Machine-learning estimates, not calculations

At the ML-r²SCAN+rVV10 level, the Nb3Sn(110) [Pm-3n]/Na3OCl(110) [Pm-3m] interface (remark: this method failed a lab check: work of separation) shows a work of separation (WoS) of 1.57 J/m².
At the ML-r²SCAN+rVV10 level, the NbRh3(111) [Pm-3m]/Ca(110) [Fm-3m] interface shows a work of separation (WoS) of 2.64 J/m².
According to ML-r²SCAN+rVV10, the PdSe2(001) [Pbca]/Ag3PO4(110) [P-43n] interface has a work of separation (WoS) of 0.68 J/m².
At the ML-r²SCAN+rVV10 level, Cmc21 Sr2Nb2O7(010) on Pnma LaLuO3(001) shows a work of separation (WoS) of 1.38 J/m².
According to ML-r²SCAN+rVV10, the Nb3Si2(100) [P4/mbm]/OsSi(110) [P213] interface (remark: this method failed a lab check: work of separation) has a work of separation (WoS) of 4.71 J/m².
At the ML-r²SCAN+rVV10 level, the TaN(11-20) [P-62m]/KAgO(101) [I4/mmm] interface (remark: this method failed a lab check: work of separation) shows a work of separation (WoS) of 0.48 J/m².
At the ML-r²SCAN+rVV10 level, the Ni2Ge(001) [Pnma]/HfSe3(10-1) [P21/m] interface (remark: this method failed a lab check: work of separation) shows a work of separation (WoS) of 2 J/m².
At the ML-r²SCAN+rVV10 level, the MoSi2(101) [I4/mmm]/NbGe2(0001) [P6222] interface shows a work of separation (WoS) of 3.09 J/m².
According to ML-r²SCAN+rVV10, the Ir3Si4(100) [Pnma]/LaCuO2(01-12) [R-3m] interface (remark: this method failed a lab check: work of separation) has a work of separation (WoS) of 2.36 J/m².
According to ML-r²SCAN+rVV10, the NbAs(001) [I41md]/Ag(110) [Fm-3m] interface has a work of separation (WoS) of 2.79 J/m².
According to ML-r²SCAN+rVV10, P63/mmc C(0001) on P63/mmc Re(10-10) has a work of separation (WoS) of 0.79 J/m².
According to ML-r²SCAN+rVV10, the ScPt3(110) [Pm-3m]/ZnSb(100) [Pbca] interface (remark: this method failed a lab check: work of separation) has a work of separation (WoS) of 2.84 J/m².
At the ML-r²SCAN+rVV10 level, the K(110) [Im-3m]/PbTiO3(100) [P4mm] interface (remark: this method failed a lab check: work of separation) shows a work of separation (WoS) of 0.87 J/m².
According to ML-r²SCAN+rVV10, the In(110) [I4/mmm]/Ag2GeS3(110) [Cmc21] interface (remark: this method failed a lab check: work of separation) has a work of separation (WoS) of 0.9 J/m².
At the ML-r²SCAN+rVV10 level, the WC(11-20) [P-6m2]/CaMg2As2(0001) [P-3m1] interface (remark: this method failed a lab check: work of separation) shows a work of separation (WoS) of 1.84 J/m².
At the ML-r²SCAN+rVV10 level, the Ti8C5(01-12) [R-3m]/NbC(100) [Fm-3m] interface shows a work of separation (WoS) of 4.44 J/m².